Q: What does ML-r2SCAN+rVV10 give for the (011) surface of ScTaGe2 (space group Pnma)?
A: The work function Φ is 3.80 eV.

Task: estimate the ML-DFT (r2SCAN) result for Al1 Be1 Mg1 N4 Nb1 (space group Pc, No. 7).
Answer: estimated band gap E_g 3.47 eV

Task: estimate the ML-DFT (r2SCAN) result for a-Si₂₂.₉Ta₅.₆Na₃.₉Zn₂.₈O₆₄.₇ (remark: a learned potential made the glass).
Answer: zero-frequency dielectric constant 6.27

Q: What does ML-r2SCAN+D4 give for Se5 Ti1 (space group Cmcm, No. 63)?
A: The bulk modulus B is 28.0 GPa.

Task: estimate the ML-DFT (r2SCAN) result for ZrO₂ with a PdW overlayer (remark: a learned potential made the glass).
Answer: work of separation with slabs frozen at the interface geometry 1.67 J m-2

Q: What does ML-DFT (r2SCAN) give for Cs2 Mg1 Se4 Si1 (space group Pc, No. 7)?
A: The r2SCAN-BTE orientationally averaged lattice thermal conductivity at room temperature in the isotopically pure limit is 0.38 W/m·K.

Task: estimate the ML-DFT (r2SCAN) result for a-Sr₂₁.₉Y₁₄.₂Si₆.₉O₅₇ (remark: a learned potential made the glass).
Answer: formation energy per atom (ΔE_f) -3.28 eV per atom

Task: estimate the ML-r2SCAN+rVV10 result for Pt(111) on MgCO3(10−14) (calcite structure) (remark: this method failed a lab check).
Answer: work of separation (WoS) 0.57 J m-2